| compound | symmetry | theory | dielectric loss factor ε″ at 633 nm wavelength |
|---|---|---|---|
| NbScC | Pmmn | ML-r²SCAN | 15 |
| Zn<sub>9</sub>Cu<sub>4</sub>In | I4/mcm | ML-r²SCAN | 27 |
| AuZn<sub>11</sub>MgY | I-42d | ML-r²SCAN | 34 |
| AgZn3Al | Pmma | ML-r²SCAN | 32 |
| Zn<sub>2</sub>Pd<sub>8</sub>Y | P-43m | ML-r²SCAN | 20 |
| Pt<sub>2</sub>Ag<sub>2</sub>Ti<sub>2</sub>Mg<sub>9</sub>La | Imm2 | ML-r²SCAN | 18 |
| LaAlInAg | P1 | ML-r²SCAN | 25 |
| GaNiTaNb | P4mm | ML-r²SCAN | 20 |
| ZrB13 | Fm-3c | ML-r²SCAN | 4 |
| AgPtY<sub>2</sub> | R-3m | ML-r2SCAN+rVV10 | 8 |
| Zn<sub>2</sub>V<sub>3</sub>RuSc<sub>3</sub> | P-62m | ML-r²SCAN | 21 |
| Ni<sub>9</sub>YGe<sub>2</sub> | Cm | ML-r²SCAN | 21 |
| Al<sub>2</sub>Cu<sub>4</sub>MgSc | P4/mmm | ML-r²SCAN | 21 |
| CrNi2AgPd2Pt2 | P-4m2 | ML-r²SCAN | 23 |
| Ti<sub>7</sub>Ge<sub>2</sub>Ru<sub>10</sub>Pt | R3m | ML-r²SCAN | 32 |
| Bi<sub>6</sub>Sb<sub>4</sub>As<sub>3</sub>S<sub>4</sub> | Pm | ML-r2SCAN+rVV10 | 34 |